Machine-learning estimates for possibly hypothetical materials (not first-principles results)

With ML-r²SCAN, we obtain for Cr-doped Ag at 400 K a GB segregation free energy of -0.04 eV.
With ML-r²SCAN, we obtain for amorphous SiO2/HfO2 with an oxide layer of 75% Sn and 25% Gd (remark: a learned potential made the glass; this method failed a lab check; the HfO2 is largely crystalline) a Vt shift of -0.120 V.
Calculations on H on O's site in CuSnO4 (space group P42/n) with ML-r2SCAN with HSE06 band edges (remark: further charges may be stable) yield an E(+1/0) - E_VBM of 1.41 eV.
Calculations on CoMo8PbSe2O30 (space group R-3m) with ML-r2SCAN+U yield an estimated bandgap of 1.82 eV.
Calculations on ruthenium dissolved at low concentration in hexagonal Al (aluminum) (space group P63/mmc) with ML-r²SCAN yield a ΔH_sol (elemental solute reference) of -1.83 eV.
Calculations on orthorhombic perovskite BaTiO3(100) contacted by YZn(100) with ML-r2SCAN+rVV10 with HSE06 band edges (remark: this method failed a lab check) yield an n-type Schottky barrier height of 0.18 eV.
Calculations on Pnma Ca2Sn(100) on P42/nmc ZrO2(001) with ML-r2SCAN+rVV10 with HSE06 band edges yield a VBO (Ca2Sn − ZrO2) of 5.22 eV.
With ML-r2SCAN+rVV10, we obtain for CsThAgPo3 (space group Pmmm) a me* of 0.82 m_e.
Calculations on a-Ge25As35Te10Se30 with an ML model of a learned potential yield a volumetric mass density of 4.61 g/cm3.
Calculations on Cs2BaUSe4 (space group P2/m) with ML-r2SCAN+rVV10 yield an effective hole mass of 1.80 m_e.
With ML-r²SCAN, we obtain for the (110) surface of ThPtPb (space group F-43m) an ionization energy of 3.63 eV.
With ML-r2SCAN+rVV10, we obtain for the RuSi(100)/La2Sn2O7(100) interface (remark: this method failed a lab check) a work of separation W_sep of 2.06 J/m^2.
With ML-r2SCAN+rVV10, we obtain for monoclinic Hg2ReO5(OH) (space group Cm) an effective hole mass of 2.92 m_e.
Calculations on Cr(110) deposited on Re-terminated ReB2(0001) with ML-r2SCAN+rVV10 (remark: this method failed a lab check) yield a work of separation W_sep of 5.10 J/m^2.
With ML-r2SCAN+rVV10 with HSE06 band edges, we obtain for the Ge2Sb2Te5(0001)/AlF3(01-12) heterojunction a VBO (Ge2Sb2Te5 − AlF3) of 7.04 eV.
Calculations on the Bi2O2Te(112)/MgO(100) heterojunction with ML-r2SCAN+rVV10 with HSE06 band edges yield a VBO (Bi2O2Te − MgO) of 2.42 eV.